# Learned estimates of DFT results for materials that may not exist

Calculations on Sr4As2Te [Fd-3m] with ML-r²SCAN+rVV10 yield a modulus of elasticity in tension of 17.1 GPa.